Properties predicted by machine learning for known or invented materials (not first-principles results)

At the ML-r²SCAN+rVV10 level, bilayer GeAsSe (remark: this method failed a lab check) shows a work of adhesion (Wad) of 0.272 J/m2. At the ML-r²SCAN+rVV10 level, bilayer NbAsO4 (remark: this method failed a lab check) shows a work of adhesion (Wad) of 0.406 J/m2. According to ML-r²SCAN+rVV10, a stack of two SH monolayers (remark: this method failed a lab check) has a work of adhesion (Wad) of 0.285 J/m2. At the ML-r²SCAN+rVV10 level, bilayer FeBr2 (remark: this method failed a lab check) shows a work of adhesion (Wad) of 0.214 J/m2. According to ML-r²SCAN+rVV10, bilayer IrOI2 (remark: this method failed a lab check) has a work of adhesion (Wad) of 0.298 J/m2. According to ML-r²SCAN+rVV10, a stack of two Zr₅P₂S₄ monolayers (remark: this method failed a lab check) has a work of adhesion (Wad) of 0.374 J/m2. According to ML-r²SCAN+rVV10, a stack of two CoTe₂ monolayers (remark: this method failed a lab check) has a work of adhesion (Wad) of 0.786 J/m2. At the ML-r²SCAN+rVV10 level, a stack of two NbS₂Br₂ monolayers (remark: this method failed a lab check) shows a work of adhesion (Wad) of 0.224 J/m2. At the ML-r²SCAN+rVV10 level, a stack of two WCu₂Se₄ monolayers (remark: this method failed a lab check) shows a work of adhesion (Wad) of 0.311 J/m2. At the ML-r²SCAN+rVV10 level, a stack of two HfCI monolayers (remark: this method failed a lab check) shows a work of adhesion (Wad) of 0.311 J/m2. At the ML-r²SCAN+rVV10 level, a stack of two CGeS monolayers (remark: this method failed a lab check) shows a work of adhesion (Wad) of 0.317 J/m2. At the ML-r²SCAN+rVV10 level, a stack of two Nb₂Se₃ monolayers (remark: this method failed a lab check) shows a work of adhesion (Wad) of 0.373 J/m2. At the ML-r²SCAN+rVV10 level, a stack of two CrGeTe₃ monolayers (remark: this method failed a lab check) shows a work of adhesion (Wad) of 0.286 J/m2. According to ML-r²SCAN+rVV10, a stack of two V₃GeTe₆ monolayers (remark: this method failed a lab check) has a work of adhesion (Wad) of 0.351 J/m2. According to ML-r²SCAN+rVV10, a stack of two TaMoS₄ monolayers (remark: this method failed a lab check) has a work of adhesion (Wad) of 0.376 J/m2. At the ML-r²SCAN+rVV10 level, a stack of two FeSe₃ monolayers (remark: this method failed a lab check) shows a work of adhesion (Wad) of 0.391 J/m2. According to ML-r²SCAN+rVV10, a stack of two HfNI monolayers (remark: this method failed a lab check) has a work of adhesion (Wad) of 0.277 J/m2. According to ML-r²SCAN+rVV10, a stack of two FeP monolayers (remark: this method failed a lab check) has a work of adhesion (Wad) of 0.457 J/m2. At the ML-r²SCAN+rVV10 level, a stack of two Ta₅P₂Se₄ monolayers (remark: this method failed a lab check) shows a work of adhesion (Wad) of 0.402 J/m2. At the ML-r²SCAN+rVV10 level, a stack of two GeBi₂Te₄ monolayers (remark: this method failed a lab check) shows a work of adhesion (Wad) of 0.314 J/m2. According to ML-r²SCAN+rVV10, a stack of two Zn₃S₄ monolayers (remark: this method failed a lab check) has a work of adhesion (Wad) of 0.379 J/m2. According to ML-r²SCAN+rVV10, bilayer TeSe2 (remark: this method failed a lab check) has a work of adhesion (Wad) of 0.298 J/m2. At the ML-r²SCAN+rVV10 level, bilayer Mg3Ge2O5(OH)4 (group 185) (remark: this method failed a lab check) shows a work of adhesion (Wad) of 0.348 J/m2. According to ML-r²SCAN+rVV10, bilayer Pb5S2I6 (remark: this method failed a lab check) has a work of adhesion (Wad) of 0.220 J/m2.